These calculated values have been blurred a little, so none is exact

- monoclinic hafnia, nitrogen on the oxygen site next to tin on the hafnium site (NO–SnHf): approximate HSE06 (remark: the host may rearrange around N_O–Sn_Hf(+5); N_O(+5) may not be converged) binding energy (positive if they attract) (N_O(+5) + Sn_Hf(0) → N_O–Sn_Hf(+5)) 0 eV